According to ML-r2SCAN+U, B4 La1 Mg3 O12 (Im3̄) has a shear modulus μ of 57 GPa.

According to ML-r2SCAN meta-GGA, CoSeCl (P2/m) has a shear modulus μ of 20.7 GPa.